Machine-learning estimates (not calculations).

When P-doped Ni at 500 K is calculated with ML-r2SCAN, the intergranular segregation free energy is -1.06 eV. When a film of a-Hf₀.₆Sm₀.₄O₁.₈ on monolayer WSe₂ is calculated with ML-r2SCAN with hybrid band edges (remark: a learned potential made the glass; this method failed a lab check; 4f levels left out), the conduction band offset (CBO, Hf₀.₆Sm₀.₄O₁.₈ relative to WSe₂) is 2.21 eV. We ran ML-r2SCAN on Y₄ScN₅ [No. 87] and found that its electron band mass is 0.241 m_e. We ran ML-r2SCAN on BiSiS₃ [No. 148] (temperature: 300 K) and found that its lattice contribution to thermal conductivity in the isotopically pure limit is 2.86 W m⁻¹ K⁻¹. We ran an ML model of the study of a defect (r2SCAN, against HSE06's band edges) on a Mgᵢ center in Sr₂Al₆O₁₁ [No. 58] (remark: further charges may be stable) and found that its defect formation energy for a midgap Fermi level, minimized over the allowed atomic chemical potentials is -0.09 eV. When Sc₃TaMn₈Cu₉Rh₃ [No. 11] is calculated with ML-r2SCAN, the ωp is 1.99 eV. When Sr₃(BO₃)₂ [No. 186] is calculated with ML-r2SCAN, the static dielectric constant is 8.7. We ran ML-r2SCAN on a V_O⁰ center in LiSc₂Be₃Ga₂BO₁₁ [No. 161] (O-rich) and found that its formation energy is 5.69 eV. We ran ML-r2SCAN with HSE06 band edges on a S_F center in titanite-type CaAlSiO₄F (remark: further charges may be stable) and found that its (0/-1) CTL above the VBM is 2.87 eV. We ran ML-r2SCAN+U on double perovskite MgCa₂TeO₆ and found that its hole effective mass mp* is 4.5 m_e. When P63mc AlN(10-10) on P-4m2 CdZnTe2(100) [zincblende (110)], fit 2 is calculated with ML-r2SCAN+rVV10 with HSE06 band edges, the band offset VBM(AlN) − VBM(CdZnTe₂) is -1.93 eV. When MnTeSe2 [P-421m] is calculated with ML-r2SCAN+rVV10, the predicted bandgap energy is 0.00 eV. When the (0001) surface plane of BaSrZnTeO₆ [No. 146] is calculated with ML-r2SCAN, the surface energy σ is 0.94 J/m2. When CoInTeO6 [P312] is calculated with ML-HSE06, the electronic part of the relative permittivity (εel) is 4.37. We ran ML-r2SCAN on the (0 0 1) surface plane of MgGe₂ [No. 123] and found that its E_vac − EF is 4.42 eV. When TeSe [No. 1] is calculated with ML-r2SCAN+rVV10, the isotropic average of the lattice thermal conductivity tensor at 300 K without isotopic disorder (phonon Boltzmann equation, r2SCAN meta-GGA) is 1.58 W m⁻¹ K⁻¹. We ran ML-r2SCAN on a single phosphorus impurity atom in beta-Ti and found that its ΔH_sol (elemental solute reference) is -2.01 eV. When Cr₂FeSn₃S₁₂O [No. 119] is calculated with ML-r2SCAN+U and HSE06, the static dielectric constant is 11.2. We ran ML-r2SCAN on the (1 0 0) surface plane of Mg₃Zr₂O₇ [No. 36] and found that its ΔE_ads(OH) at the r²SCAN level is 1.10 eV. We ran ML-r2SCAN+rVV10 with HSE06 band edges on I4/mmm In(101) on Pa-3 MgTe2(100), fit 2 (remark: this method failed a lab check) and found that its Schottky barrier Φn is 0.94 eV. We ran ML-r2SCANh on La₆O₈Se [No. 148] and found that its static dielectric constant is 20.0. We ran ML-r2SCAN on La₃HfAlZn₃ [No. 160] and found that its predicted bandgap energy is 0.00 eV. When ordered Rb₀.₇₅Li₀.₂₅MnCrF₆ [No. 14] is calculated with ML-r2SCAN+U, the predicted bandgap energy is 2.56 eV. We ran ML-RPBE on the (1 1 1) surface plane of K₃CuSn₄ [No. 59] and found that its DFT-RPBE adsorption energy E_ads of H is 0.31 eV.